DyCuPIrS3 [P21], at 300 K by ML-r2SCAN+rVV10 -> frequency at which the normalised accumulated lattice thermal conductivity reaches 90% 103 cm^-1
Zn3CrN4 [Pmn21], at 300 K by ML-r2SCAN meta-GGA -> frequency at which the normalised accumulated lattice thermal conductivity reaches 90% 118 cm^-1
monoclinic LaNb$_3$O$_9$ [P2$_1$/m, #11], T = 300 K by ML-r2SCAN meta-GGA -> frequency at which the normalised accumulated lattice thermal conductivity reaches 90% 340 cm^-1
triclinic Ca$_2$BeN$_3$ [P$\bar{1}$, #2], T = 300 K by ML-r2SCAN meta-GGA -> frequency at which the normalised accumulated lattice thermal conductivity reaches 90% 243 cm^-1
orthorhombic NaSr$_2$ZnCdAs$_2$I$_3$ [Pna2$_1$, #33], T = 300 K by ML-r2SCAN meta-GGA -> frequency at which the normalised accumulated lattice thermal conductivity reaches 90% 102 cm^-1
AlGaS2 [P-1], at 300 K by ML-r2SCAN meta-GGA -> frequency at which the normalised accumulated lattice thermal conductivity reaches 90% 210 cm^-1
hexagonal Y$_3$CdRhS$_7$ [P6$_3$, #173], T = 300 K by ML-r2SCAN meta-GGA -> frequency at which the normalised accumulated lattice thermal conductivity reaches 90% 120 cm^-1
La10Si2Ge3C5O35 [P21], at 300 K by ML-r2SCAN meta-GGA -> frequency at which the normalised accumulated lattice thermal conductivity reaches 90% 154 cm^-1
monoclinic Mg$_5$MnCl$_{12}$ [C2/m, #12], T = 300 K by ML-r2SCAN+U+rVV10 -> frequency at which the normalised accumulated lattice thermal conductivity reaches 90% 148 cm^-1
monoclinic Ca$_2$MgSbAs [P2$_1$/m, #11], T = 300 K by ML-r2SCAN+rVV10 -> frequency at which the normalised accumulated lattice thermal conductivity reaches 90% 123 cm^-1
Ge7C [P-43m], at 300 K by ML-r2SCAN meta-GGA -> frequency at which the normalised accumulated lattice thermal conductivity reaches 90% 133 cm^-1
trigonal ordered LiTe$_{0.5}$S$_{1.5}$ [P$\bar{3}$m1, #164], T = 300 K by ML-r2SCAN meta-GGA -> frequency at which the normalised accumulated lattice thermal conductivity reaches 90% 176 cm^-1